Estimated by a model fitted to DFT

crystal & symmetry & system & theory & remark & result \\
\hline
HfO2 & Pca21 & La on Hf's site next to Na on Hf's site & surrogate HSE06 & shallow levels aren't counted & (0/+1) thermodynamic transition level above the valence band edge 0.63 eV \\
4H-silicon carbide & - & Cl atom occupying a C lattice site paired with a Be interstitial (Cl_C–Be_i) & ML-HSE06 & shallow levels aren't counted & (−1/0) thermodynamic transition level below the conduction band edge 0.39 eV \\
alpha-Al2O3 & R-3c & Fe on Al's site next to Nb on Al's site & ML-HSE06 & - & pair binding energy (Fe_Al′ + Nb_Al^{•} ⇌ (Fe_Al–Nb_Al)^{×}, isolated defects minus complex) 1.06 eV \\